Surrogate-model predictions

formula	system	functional	binding energy (positive if they attract) (O_F(-1) + Cl_i(0) → O_F–Cl_i(-1)) [eV]
fluorite CaF2	complex of O on the F site and interstitial Cl	ML-estimated HSE06	0.72